Machine-learning estimates, not calculations

Q: What does ML-r2SCAN+rVV10 give for cubic LaNi2(100)/hexagonal AlN(10-10) (remark: this method failed a lab check: work of separation)?
A: The work of separation is 2.41 J/m².

Task: estimate the ML-r2SCAN+rVV10 result for tetragonal FePt(001)/cubic Cu3VSe4(100) (remark: this method failed a lab check: work of separation).
Answer: work of separation 2.09 J/m²

Q: What does ML-r2SCAN+rVV10 give for V(110) in contact with CaMoO4(112) (remark: this method failed a lab check: a work of adhesion's change between two substrates)?
A: The work of separation is 2.24 J/m².

Task: estimate the ML-r2SCAN+rVV10 result for Cu3Au(111) in contact with HfGeO4(001) (remark: this method failed a lab check: a work of adhesion's change between two substrates).
Answer: work of separation 0.76 J/m²

Task: estimate the ML-r2SCAN+rVV10 result for orthorhombic PtSi(100)/orthorhombic Sr3P4(110) (remark: this method failed a lab check: work of separation).
Answer: work of separation 1.72 J/m²

Q: What does ML-r2SCAN+rVV10 give for orthorhombic Fe3C(010)/orthorhombic AlGaN2(010) [wurtzite (10-10)] (remark: this method failed a lab check: work of separation)?
A: The work of separation is 2.81 J/m².

Q: What does ML-r2SCAN+rVV10 give for tetragonal FePt(101)/hexagonal BaNiO3(11-20) (remark: this method failed a lab check: work of separation)?
A: The work of separation is 1.53 J/m².

Task: estimate the ML-r2SCAN+rVV10 result for orthorhombic Ti6Ge5(110)/tetragonal MnPd(110).
Answer: work of separation 3.2 J/m²

Q: What does ML-r2SCAN+rVV10 give for cubic PbF2(111)/hexagonal CdSe(0001)B?
A: The work of separation is 0.59 J/m².

Q: What does ML-r2SCAN+rVV10 give for Ru(0001) in contact with PbF2(111) (remark: this method failed a lab check: a work of adhesion's change between two substrates)?
A: The work of separation is 1.03 J/m².

Task: estimate the ML-r2SCAN+rVV10 result for monoclinic HfSe3(001)/cubic Ho2O3(110).
Answer: work of separation 0.49 J/m²

Task: estimate the ML-r2SCAN+rVV10 result for Pm-3m SrMg(100) on P42/mnm MnO2(100) (remark: this method failed a lab check: work of separation).
Answer: work of separation 3.37 J/m²